Learned estimates of DFT results for materials that may not exist (not simulated directly):

compound; space group; case; theory; defect formation enthalpy ΔHf [eV]
Ba4Zr3HfO12; I4mm; neutral Ba vacancy, Ba-rich; ML-r²SCAN; 9.24